Surrogate-model predictions

ML-predicted r²SCAN+rVV10 gives rhombohedral NiS(10-11) deposited on bcc Nb(100) a work of separation of 4.55 J/m².